Within ML-r²SCAN+rVV10 with HSE06 band edges, monolayer WSi2N4 on MoSi2(110) (remark: this method failed a lab check) is found to have a barrier height Φ$_{Bn}$ of 0.8 eV.
the HfSiS–1L GeSe interface was studied in ML-r²SCAN+rVV10 with HSE06 band edges (remark: this method failed a lab check), where its barrier height Φ$_{Bn}$ equals 1.4 eV.
Within ML-r²SCAN+rVV10 with HSE06 band edges, the Ag (111)–1L WS$_{2}$ interface (remark: this method failed a lab check) is found to have a barrier height Φ$_{Bn}$ of 0.4 eV.
the VSe$_{2}$–1L TiS$_{3}$ interface was studied in ML-r²SCAN+rVV10 with HSE06 band edges (remark: this method failed a lab check), where its barrier height Φ$_{Bn}$ equals 0.5 eV.
Within ML-r²SCAN+rVV10 with HSE06 band edges, the CoSi$_{2}$ (110)–1L PtS$_{2}$ interface (remark: this method failed a lab check) is found to have a barrier height Φ$_{Bn}$ of 1.1 eV.
the Al (110)–1L Bi$_{2}$Se$_{3}$ interface was studied in ML-r²SCAN+rVV10 with HSE06 band edges (remark: this method failed a lab check), where its barrier height Φ$_{Bn}$ equals -0.8 eV.
Within ML-r²SCAN+rVV10 with HSE06 band edges, the Au (110)–1L MoSSe (S side down) interface (remark: this method failed a lab check) is found to have a barrier height Φ$_{Bn}$ of 0.4 eV.
the Cu$_{3}$Au (111)–1L TiS$_{3}$ interface was studied in ML-r²SCAN+rVV10 with HSE06 band edges (remark: this method failed a lab check), where its barrier height Φ$_{Bn}$ equals 0.2 eV.
Within ML-r²SCAN+rVV10 with HSE06 band edges, monolayer GaSe on TiC(100) (remark: this method failed a lab check) is found to have a barrier height Φ$_{Bn}$ of 1.0 eV.
Within ML-r²SCAN+rVV10 with HSE06 band edges, the Cu (110)–1L α-In$_{2}$Se$_{3}$ (octahedral In down) interface (remark: this method failed a lab check) is found to have a barrier height Φ$_{Bn}$ of -0.5 eV.
the Re (10$\bar{1}$0)–1L GaS interface was studied in ML-r²SCAN+rVV10 with HSE06 band edges (remark: this method failed a lab check), where its barrier height Φ$_{Bn}$ equals 0.9 eV.
Within ML-r²SCAN+rVV10 with HSE06 band edges, the Td-WTe$_{2}$–1L ZrNCl interface (remark: this method failed a lab check) is found to have a barrier height Φ$_{Bn}$ of 0.2 eV.